Neither calculated nor measured, every value below is a machine-learned model's estimate of what the named method would find. Some random noise has been added.

Entry for Sb(0001) on Re-ended ReB2(0001) (rhenium diboride structure) with F impurities at 4.3e14 cm⁻² between them (remark: this method has passed no lab check, and failed one on pairs that react): ML-r2SCAN+rVV10 work of separation (relaxed separated slabs minus the joined interface, per unit area, with the impurity on its preferred side) = 1.1 J/m².
As for interstitial Ta at the interface of Hf on Si(001) (remark: an idealized interface), the segregation energy (best interface site versus semiconductor bulk, negative values favour pile-up) with ML-r2SCAN comes out at about -1.52 eV.
We report the ML-r2SCAN bulk-to-interface transfer energy (dopant energy at the best interface site minus that in the semiconductor) for the HfN/Si(001) interface with a single Co interstitial (remark: an idealized interface) as -1.8 eV.
With exchange and correlation described by ML-r2SCAN, the bulk-to-interface segregation energy for an interface between Ni2Ga3 and Si(110) containing one Mo atom in an interstitial position (remark: an idealized interface) is -1.9 eV.
